Machine-learning estimates, not calculations

NdHg(111) (Pm-3m) grown on RuO2(110) (P42/mnm)
functional: surrogate r2SCAN+rVV10
work of separation: 4 J/m²

NdHg(100) (Pm-3m) grown on TiH2(101) (I4/mmm)
functional: surrogate r2SCAN+rVV10
work of separation: 1.9 J/m²

Cu3TaTe4(100) (P-43m) grown on ScF3(110) (Pm-3m)
functional: surrogate r2SCAN+rVV10
work of separation: 0.3 J/m²

TaB(001) (Cmcm) grown on Sb(0001) (R-3m)
functional: surrogate r2SCAN+rVV10
work of separation: 1.9 J/m²

Fddd TiSi2(001) on Pm-3m Ti3AlN(100)
functional: surrogate r2SCAN+rVV10
work of separation: 3.4 J/m²

Pm-3m NbRh3(110) on Fm-3m CaS(100)
functional: surrogate r2SCAN+rVV10
remark: this method failed a lab check: work of separation
work of separation: 1.5 J/m²

Ni3B(010) (Pnma) grown on SrMg(111) (Pm-3m)
functional: surrogate r2SCAN+rVV10
work of separation: 3.1 J/m²

Co2Si(100) (Pnma) grown on Al2TiO5(011) (Cmcm)
functional: surrogate r2SCAN+rVV10
remark: this method failed a lab check: work of separation
work of separation: 1.4 J/m²

P4/mmm TiAl(001) on I4/mcm Co2B(101)
functional: surrogate r2SCAN+rVV10
work of separation: 5.3 J/m²

Fm-3m PaN(111) on P63/mmc Mg(10-11)
functional: surrogate r2SCAN+rVV10
work of separation: 2.1 J/m²

TiC(100) (Fm-3m) grown on CdAs2O6(10-10) (P-31m)
functional: surrogate r2SCAN+rVV10
remark: this method failed a lab check: work of separation
work of separation: 2.1 J/m²

Sr2Ru3O10(100) (C2/m) grown on TiB2(10-11) (P6/mmm)
functional: surrogate r2SCAN+rVV10
work of separation: 2.7 J/m²

TaSi2(0001) (P6422) grown on ErMg(110) (Pm-3m)
functional: surrogate r2SCAN+rVV10
work of separation: 3 J/m²

V3Sn(110) (Pm-3n) grown on Si(111) (Fd-3m)
functional: surrogate r2SCAN+rVV10
remark: this method failed a lab check: work of separation
work of separation: 5.2 J/m²

BaTiO3(100) (P4mm) grown on Ca3WO6(001) (P21/c)
functional: surrogate r2SCAN+rVV10
work of separation: 2.9 J/m²

Sb(0001)/scheelite-structured PbWO4(101) stack
functional: surrogate r2SCAN+rVV10
remark: this method failed a lab check: a work of adhesion's change between two substrates
work of separation: 0.2 J/m²

Pd3Te2(110) (Cmcm) grown on Co(111) (Fm-3m)
functional: surrogate r2SCAN+rVV10
work of separation: 2.5 J/m²

TiTe2(0001) (P-3m1) grown on Mg2Si(111) (Fm-3m)
functional: surrogate r2SCAN+rVV10
remark: this method failed a lab check: work of separation
work of separation: 0.7 J/m²

P63/mmc Ru(0001) on Cc Cu2GeSe3(010)
functional: surrogate r2SCAN+rVV10
remark: this method failed a lab check: work of separation
work of separation: 2.2 J/m²

BN(110) (F-43m) grown on GaSb(110) (F-43m)
functional: surrogate r2SCAN+rVV10
work of separation: 0.3 J/m²

CoGa(111) (Pm-3m) grown on Ta2O5(110) (C2/c)
functional: surrogate r2SCAN+rVV10
remark: this method failed a lab check: work of separation
work of separation: 1.7 J/m²

AlTaO4(010) (Pbcn) grown on RuSi(110) (P213)
functional: surrogate r2SCAN+rVV10
work of separation: 1.3 J/m²

Fm-3m NdSe(100) on Pm-3m CsCl(100)
functional: surrogate r2SCAN+rVV10
remark: this method failed a lab check: work of separation
work of separation: 0.5 J/m²

Be(0001) on O-ended PtCoO2(0001) (delafossite structure)
functional: surrogate r2SCAN+rVV10
remark: this method has passed no lab check, and failed one on pairs that react
work of separation: 3.9 J/m²